Throughout this document, values are a machine-learned model's estimates of what the named functional would produce, not calculations or measurements. Some random noise has been added.

If you need the neutral complex binding energy for W substituting for Ge with the W-on-Ge substitution as its nearest neighbour in SiGe, ordered as zinc blende (the real alloy is random), ML-HSE06 gives about 0.9 eV.
According to ML-HSE06, the trap binding energy (last interstitial only, all species neutral, positive if trapped) for an interstitial Na atom added to a monovacancy with one Sb substituted in its first shell in silicon equals about 2.0 eV.
As for ruthenium diboride-type RuB2(110) covered first with 7.6 atoms of C per square nanometre and then with Sb(0001) (remark: not checked against measurements), the relaxed separation work with ML-r2SCAN comes out at about 0.6 J/m².
Turning to Au(001) on Fe2P-type Pd2Si(11-21) with N at an areal density of 11.3 nm^-2 between them (remark: not checked against measurements), the ML-r2SCAN film-substrate work of separation (including relaxation, with the impurity remaining on the surface where it is more stable) amounts to 0.2 J/m².
As for the Fe-on-Ge substitution next to B substituting for Ge in germanium, the binding energy (energy released when two neutral defects form a neutral pair) with ML-HSE06 comes out at 0.0 eV.
The ML-r2SCAN prediction for the bulk-to-interface segregation energy of Te on a host lattice site at the interface that SiGe(110) forms with IrSi (remark: an idealized interface) is -2.13 eV.
Using ML-HSE06, we find that the pair binding strength (energy by which the neutral pair lies below its separate neutral constituents) for H substituting for S immediately neighbouring an extra B atom on the monolayer in monolayer MoS2 is 2.3 eV.
For BaGe on Si(001) with a single S interstitial at the interface (remark: an idealized interface), the ML-r2SCAN bulk-to-interface transfer energy (dopant energy at the best interface site minus that in the semiconductor) is -4.1 eV.
Method: ML-HSE06; property: defect-defect binding energy; structure: a substitutional Ti atom and Hf occupying one Si site on neighbouring sites in Si (Fd-3m) (remark: all defects neutral); value: 2.6 eV.
If ML-HSE06 is used for a single BeAs2V defect in germanium, the resulting total binding energy (fully separated minus clustered, neutral charge states throughout) is 4.0 eV.
ML-r2SCAN bulk-to-interface segregation energy for a single Cl interstitial where Ti meets SiGe(110) (remark: an idealized interface): -3.71 eV.
System: Ba at a site normally held by Si paired with a vacant Si site at nearest-neighbour distance in SiGe (F-43m); functional: ML-HSE06; complex binding energy (sum of the two neutral formation energies minus that of the neutral pair): about 2.6 eV.
The ML-r2SCAN relaxed separation work for the Bi(0001)/anti-CdI2-type Ta2C(01-12) junction incorporating 5.9e14 H atoms per square centimetre (remark: not checked against measurements) is about 0.7 J/m².
For the neutral-state binding energy for interstitial S with one N atom in place of a host O atom as its nearest neighbour in crystalline InGaZnO4, with Ga and Zn ordered in rows, the ML-HSE06 value is about 1.78 eV.
In this work, the binding energy (neutral pair relative to its separate neutral parts, positive if bound) for SiGe, ordered as zinc blende (the real alloy is random) containing the Ta-on-Ge substitution and Zr substituting for Si as nearest neighbours at the ML-HSE06 level is 2.2 eV.
